All values below are estimates from a machine-learned model of what the named method would give, not calculations or measurements. Some random noise has been added.

The entry for a layer of Nb(110) on a substrate of MgTiO3(10-14) (ilmenite structure) with an amount of C equivalent to 1/3 ML sandwiched between them (remark: this method failed a lab check: a work of adhesion's change between two substrates) records the surrogate r2SCAN+rVV10 work of adhesion (energy per area to part the interface into relaxed surfaces, leaving the impurity where the energy is lower) as 1.79 J/m².
Applied to a pair of adjacent defects in Ga2O3 (C2/m) comprising the Cr interstitial and substitutional Se on the O site, surrogate HSE06 gives the binding energy (energy released when two neutral defects form a neutral pair) as -0.62 eV.
Method: surrogate r2SCAN; property: dopant segregation energy (best interface site relative to the semiconductor interior, negative if the interface is preferred); structure: an extra Sc atom between lattice sites placed at the Cd-on-SiGe(110) interface (remark: an idealized interface); value: -2.25 eV.
Question: For Ti(0001) bonded to CaF2(111) (fluorite structure) with B at 0.50 monolayer coverage in between (remark: not checked against measurements), what is the interfacial work of separation (both surfaces relaxed, impurity retained by the one that binds it more strongly) in surrogate r2SCAN? Answer: about 1.1 J/m2.
Question: For an interstitial Zr atom attached to the dopant-decorated vacancy Be4V in Si (Fd-3m) (remark: all defects neutral), what is the binding energy of the added interstitial in surrogate HSE06? Answer: 2.42 eV.
Note that the surrogate r2SCAN bulk-to-interface transfer energy (dopant energy at the best interface site minus that in the semiconductor) for Ni3Ge on Si(001) with one Sc atom in an interstitial position at the interface (remark: an idealized interface) is about -1.2 eV.
If you need the neutral binding energy (referenced to the two isolated neutral defects, positive if pairing is favoured) for a single Zn interstitial paired with the S-on-Si substitution at nearest-neighbour distance in silicon, surrogate HSE06 gives about 1.64 eV.
Within surrogate HSE06, the neutral-pair binding energy (positive when the pair is more stable than its separate neutral parts) for a pair of adjacent defects in GaP comprising the Cr interstitial and an interstitial Ta atom comes to 1.6 eV.
Within the surrogate r2SCAN approximation, the energy of segregation (dopant at the optimal interface site minus dopant in the semiconductor) for Co at an interstitial site at the Si(111) face beneath a layer of PdGe (remark: an idealized interface) takes the value -1.92 eV.
For the nearest-neighbour configuration of the Cr interstitial and La occupying one Ge site in SiGe, the surrogate HSE06 pairing energy (isolated neutral defects minus neutral pair, positive if bound) is 1.4 eV.
The predicted film-substrate work of separation (including relaxation, with the impurity remaining on the surface where it is more stable) for Ag(111)/C40-type VSi2(11-21) with 1.9e14 B atoms per square centimetre between film and substrate (remark: this method has passed no lab check, and failed one on pairs that react), using surrogate r2SCAN+rVV10, is about 2.16 J/m2.
Surrogate HSE06 pairwise binding energy for one Sr atom in place of a host Ge atom adjacent to Co at an interstitial site in SiGe, ordered as zinc blende (the real alloy is random) (remark: all defects neutral): about 2.6 eV.
For the Be-on-Ge substitution and the Ni_Si substitutional defect in adjacent positions in the SiGe, ordered as zinc blende (the real alloy is random) lattice, we find the surrogate HSE06 neutral complex binding energy to be 0.6 eV.
